Estimates, from a fitted model

For each compound: ML-estimated band gap energy [electronvolts]; ML-estimated mean atomic volume [Å³/atom]; ML-estimated formation enthalpy [eV/atom]; ML-estimated Debye temperature [kelvin]; ML-estimated linear thermal expansion coefficient [10⁻⁶/K]
SnZr$_{0.48}$Ti$_{0.52}$S$_3$ 1.0, 22.4, -1.2, 250, 12
Sr$_2$BiNbSe$_6$ 0.9, 27.1, -1.2, 200, 15
Cs$_4$CdI$_6$ 4.2, 48.4, -1.5, 96, 38
Rb$_2$Sb$_8$S$_3$ 1.3, 32.1, -0.38, 160, 24
CsGe$_{0.03}$Pb$_{0.97}$Br$_3$ 2.3, 38.7, -1.4, 120, 31
InSb$_{0.64}$P$_{0.36}$ 0.36, 30.8, -0.21, 230, 5.2
CsLu$_2$F$_7$ 10.0, 16.16, -4.1, 280, 17
K2H6PtO6 2.9, 10.57, -1.2, 320, 25
AgPbCBrO$_3$ 3.3, 17.13, -1.1, 180, 20
Y$_{0.1}$Lu$_{0.9}$PO$_4$ (I4$_1$/amd, tetragonal) 8.6, 11.61, -3.4, 500, 6.1
AsH$_{12}$C$_4$I 4.5, 12.00, -0.13, 210, 30
Hg2.7Cd0.3S2I2 2.2, 30.5, -0.35, 110, 25
Cs$_2$TeGeAs$_4$O$_{12}$ 3.6, 17.63, -1.6, 270, 15
MnSe$_{0.1}$S$_{1.9}$ 1.9, 19.15, -0.72, 340, 15
BaDyGaCu$_2$Te$_5$ 0.9, 28.5, -1.0, 190, 15
TiY2CoO6 (P21/c) 1.9, 11.44, -3.2, 530, 10
NiZn$_2$CrO$_6$ 1.7, 11.13, -1.7, 430, 11
Ba$_{0.2}$ReNb$_{0.8}$S$_4$ 1.0, 20.2, -0.9, 240, 11
Rb$_2$AgBiCl$_6$ 2.7, 30.5, -1.5, 160, 24
Ag$_2$SiSe$_3$ 1.9, 24.0, -0.34, 180, 10
ZrSiRu$_2$ 0.37, 14.47, -0.8, 460, 7.8
Nb$_2$Tl$_5$Cl$_9$O$_4$ 2.8, 24.4, -1.6, 150, 27
Cd$_{0.24}$Mg$_{0.76}$Se 3.3, 26.5, -1.3, 230, 4.7
CePt$_{1.4}$Fe$_{0.6}$H$_7$Pd 1.4, 9.63, -0.34, 280, 17
CuAl$_{0.92}$Ga$_{0.08}$Br$_4$ 4.1, 29.1, -1.1, 160, 20
Na$_3$Nb$_2$AsSe$_{11}$ (Cc, monoclinic) 1.5, 25.5, -0.72, 190, 24
Ge$_{0.06}$Sn$_{0.94}$S 1.1, 24.4, -0.50, 220, 15
HgBi$_4$O$_8$ 2.2, 15.81, -1.0, 220, 13
SnS$_{0.5}$Se$_{0.5}$ 1.0, 25.4, -0.49, 200, 15
AgB5S8 2.7, 18.32, -0.46, 280, 12
Mn$_{0.32}$Zn$_{0.68}$SiN$_2$ 3.9, 10.96, -1.0, 680, 3.9
AgF$_7$HI 4.0, 14.13, -1.4, 170, 30